Estimated by a model fitted to DFT

diamond cubic Si [Fd-3m], Te on Si's site next to interstitial Na by surrogate HSE06 => stabilization energy of the pair in Te_Si(0) + Na_i(+1) → Te_Si–Na_i(+1) 0.41 eV